Surrogate-model predictions

{"compound": "argutite (germanium(IV) oxide)", "system": "complex formed by vanadium in an interstitial position and a substitutional titanium impurity at the germanium site", "method": "surrogate HSE06", "Eb (neutral defects, positive = bound) [eV]": 0.3}